According to ML-r²SCAN+rVV10, Sr2SiSe4 [P21/c] has a hole mass of 1.5 m_e.